Surrogate-model predictions

With surrogate r2SCAN+rVV10, we obtain for rhombohedral RbHoSe$_{2}$ (0001)/rhombohedral UO$_{2}$F$_{2}$ (0001) a work of separation of 0.4 J/m². Calculations on Pm-3m NbIr3(111) on F-43m ZnS(110) with surrogate r2SCAN+rVV10 (remark: this method failed a lab check: work of separation) yield a work of separation of 1.82 J/m². With surrogate r2SCAN+rVV10, we obtain for cubic HoTl (110)/tetragonal Ti$_{5}$Te$_{4}$ (110) a work of separation of 1.2 J/m². Calculations on cubic YSe (100)/trigonal Nd$_{2}$O$_{2}$Se (0001) with surrogate r2SCAN+rVV10 (remark: this method failed a lab check: work of separation) yield a work of separation of 0.92 J/m². Calculations on orthorhombic Ca$_{3}$Ti$_{2}$O$_{7}$ (110)/hexagonal K$_{3}$P (10$\bar{1}$0) with surrogate r2SCAN+rVV10 yield a work of separation of 0.89 J/m². Calculations on trigonal Ti$_{3}$O (10$\bar{1}$0)/hexagonal ZrNi$_{3}$ (0001) with surrogate r2SCAN+rVV10 yield a work of separation of 3.71 J/m². Calculations on rhombohedral CdCl$_{2}$ (0001)/hexagonal GaN (10$\bar{1}$0) with surrogate r2SCAN+rVV10 yield a work of separation of 0.33 J/m². With surrogate r2SCAN+rVV10, we obtain for tetragonal Nb$_{4}$O$_{5}$ (100)/orthorhombic MgSiN$_{2}$ (100) (remark: this method failed a lab check: work of separation) a work of separation of 2.96 J/m². With surrogate r2SCAN+rVV10, we obtain for trigonal Ti$_{2}$O (10$\bar{1}$0)/monoclinic Ti$_{8}$Se$_{3}$ (001) a work of separation of 3.53 J/m². Calculations on cubic YbHg (110)/orthorhombic MgGeN$_{2}$ (010) with surrogate r2SCAN+rVV10 (remark: this method failed a lab check: work of separation) yield a work of separation of 1.62 J/m². With surrogate r2SCAN+rVV10, we obtain for hexagonal ZnO (10$\bar{1}$0)/rhombohedral RhF$_{3}$ (01$\bar{1}$2) a work of separation of 1.41 J/m². With surrogate r2SCAN+rVV10, we obtain for tetragonal Hf$_{3}$Ge$_{2}$ (100)/tetragonal FePd (001) a work of separation of 4.61 J/m².